At the ML-r2SCAN level, Hg₂AgV₃O₁₀ [Pccn, No. 56] shows an electron effective mass of 2.69 m_0.
According to ML-r2SCAN, ordered Ba₀.₁₂₅Sr₀.₈₇₅HfO₃ [Pm3̄m, No. 221] has an electron effective mass of 0.59 m_0.
According to ML-r²SCAN+rVV10, ScY₂Cs₃S₆ [C2/m, No. 12] has an electron effective mass of 0.55 m_0.
At the ML-r²SCAN+rVV10 level, C₇Li₉AuN₄S₂ [P1̄, No. 2] shows an electron effective mass of 1.00 m_0.